# Learned estimates of DFT results (not first-principles results)

ML-DFT-r2SCAN run on monoclinic CsGaO2 (cesium gallium oxide) [C2/c, #15] finished: r2SCAN electronic dielectric constant = 3.02
ML-HSE06 + SOC run on In0.375Ga0.625As0.8125Sb0.1875/InAs0.375P0.625 on GaAs(001) (remark: this method failed a lab check) finished: conduction band discontinuity ΔE_c (positive if higher in InAs0.375P0.625) = -0.04 eV